Estimated by a model fitted to DFT

## rhombohedral perovskite LaAlO3, Br–Si complex (BrO–SiAl)
ML-HSE06 results
E_b (neutral defects, isolated defects minus complex): -0.05 eV

## monoclinic HfO2 in P21/c, La–Cr complex (La(Hf)–Cr(i))
ML-estimated HSE06 results
remark: shallow levels aren't counted
(1-/2-) CTL below the CBM: 0.61 eV